Surrogate-model predictions

Fm-3m Pb(100) on R-3m Bi(01-15)
functional: ML-predicted r²SCAN+rVV10
work per unit area to separate the interface into two free surfaces: 0.66 J/m^2

TiGa3(001) (I4/mmm) with a Sc2C(0001) (P-3m1) overlayer
functional: ML-predicted r²SCAN+rVV10
work per unit area to separate the interface into two free surfaces: 3.05 J/m^2

BaCO3(001) (Pnma) with a ZnS(110) (F-43m) overlayer
functional: ML-predicted r²SCAN+rVV10
work per unit area to separate the interface into two free surfaces: 0.35 J/m^2

Fddd TiGe2(001) on F-43m InP(100)
functional: ML-predicted r²SCAN+rVV10
remark: this method failed a lab check: work of separation
work per unit area to separate the interface into two free surfaces: 1.85 J/m^2

GaO2H(100) (Pnma) with an YSi2(001) (I41/amd) overlayer
functional: ML-predicted r²SCAN+rVV10
remark: this method failed a lab check: work of separation
work per unit area to separate the interface into two free surfaces: 0.38 J/m^2

R32 Ni3Se2(10-11) on C2/m CuAl(001)
functional: ML-predicted r²SCAN+rVV10
work per unit area to separate the interface into two free surfaces: 1.73 J/m^2

AgMg(110)–KMgF3(110) interface
functional: ML-predicted r²SCAN+rVV10
remark: this method failed a lab check: a work of adhesion's change between two substrates
reversible work per unit area to separate the interface into two free surfaces: 0.68 J/m^2

Fm-3m Pt(111) on Pnnm PtGe2(101)
functional: ML-predicted r²SCAN+rVV10
work per unit area to separate the interface into two free surfaces: 3.17 J/m^2

InN(11-20) (P63mc) with a Mg(10-11) (P63/mmc) overlayer
functional: ML-predicted r²SCAN+rVV10
remark: this method failed a lab check: work of separation
work per unit area to separate the interface into two free surfaces: 1.83 J/m^2

Cd(0001) on LiCl(001) (rock salt structure)
functional: ML-predicted r²SCAN+rVV10
remark: this method failed a lab check: a work of adhesion's change between two substrates
reversible work per unit area to separate the interface into two free surfaces: 0.32 J/m^2

GaSb(110) (F-43m) with a Pb(100) (Fm-3m) overlayer
functional: ML-predicted r²SCAN+rVV10
remark: this method failed a lab check: work of separation
work per unit area to separate the interface into two free surfaces: 0.59 J/m^2

R-3m SrSn2As2(0001) on Fm-3m Cu(110)
functional: ML-predicted r²SCAN+rVV10
work per unit area to separate the interface into two free surfaces: 1.33 J/m^2

Ca2Ta2O7(110) (Fd-3m) with a Mo3B2(201) (P4/mbm) overlayer
functional: ML-predicted r²SCAN+rVV10
remark: this method failed a lab check: work of separation
work per unit area to separate the interface into two free surfaces: 1.12 J/m^2

CaNb2O6(010) (Pbcn) with an ErNiSb(110) (F-43m) overlayer
functional: ML-predicted r²SCAN+rVV10
work per unit area to separate the interface into two free surfaces: 1.15 J/m^2

Fm-3m Co2MnSi(111) on P63/mmc PtSn(10-11)
functional: ML-predicted r²SCAN+rVV10
work per unit area to separate the interface into two free surfaces: 3.6 J/m^2

Dy2O2Te(103) (I4/mmm) with a WB2(0001) (P63/mmc) overlayer
functional: ML-predicted r²SCAN+rVV10
remark: this method failed a lab check: work of separation
work per unit area to separate the interface into two free surfaces: 2.37 J/m^2